Estimates for ideal, clean interfaces

Crystal	Method	Remark	W_sep [J/m^2]
cubic ZrMo₂(111)/rhombohedral MgB₉N(0001)	ML-predicted r2SCAN+rVV10	this method failed a lab check: work of separation	5.71
cubic FeCo(110)/chalcopyrite-type CuPN₂(110)	ML-predicted r2SCAN+rVV10	this method failed a lab check: work of separation	2.68
trigonal IrGe₄(101̄1)/cubic HfPdSn(100)	ML-predicted r2SCAN+rVV10	this method failed a lab check: work of separation	2.07
hexagonal Pr(0001)/hexagonal Hf₃Al₃C₅(0001)	ML-predicted r2SCAN+rVV10	-	2.5
R-3 MgPdF6(01-12) on Pmc21 AlGaN2(100) [wurtzite (11-20)]	ML-predicted r2SCAN+rVV10	-	2.5
Re(0001) on top of tetragonal zirconia-type ZrO₂(101)	ML-predicted r2SCAN+rVV10	this method failed a lab check: a work of adhesion's change between two substrates	1.61
rock-salt NaH(100)/orthorhombic LiC(101)	ML-predicted r2SCAN+rVV10	-	0.46
cubic LuRh₂(100)/hexagonal Ti₅Si₃(0001)	ML-predicted r2SCAN+rVV10	-	4.68